1. HoAl13 in Fm-3c: ML-r²SCAN imaginary dielectric function ε_2 (interband only) at 3 eV 12.4
2. Mn4Al2Zn2Fe2Cu in R3m: ML-r2SCAN+rVV10 imaginary dielectric function ε_2 (interband only) at 3 eV 13.7